ML estimates

## Ba₉Li₉Ho₃B₄O₂₄ (P2₁/c)
ML-HSE06 with spin-orbit coupling where it matters, over all directions results
conduction-band effective mass: 1.08 m₀

## Fr4LiIn3S6 (Cm)
ML-r²SCAN+rVV10 results
bulk elastic modulus: 24.1 GPa

## Ba₀.₅Sr₀.₅ZrO₃–SrSnO₃ heterointerface, pseudomorphic on PbZrO₃(001)
an ML model of a dielectric-dependent hybrid+SOC results
remark: this method failed a lab check
Ec(SrSnO₃) - Ec(Ba₀.₅Sr₀.₅ZrO₃): -1.76 eV

## InGaAs (In fraction 0.875)–In₀.₁₂₅Al₀.₈₇₅As₀.₉₃₇₅Sb₀.₀₆₂₅ heterointerface, pseudomorphic on GaAs(110)
ML-HSE06+SOC results
remark: this method failed a lab check
Ev(In₀.₈₇₅Ga₀.₁₂₅As) - Ev(In₀.₁₂₅Al₀.₈₇₅As₀.₉₃₇₅Sb₀.₀₆₂₅): 0.61 eV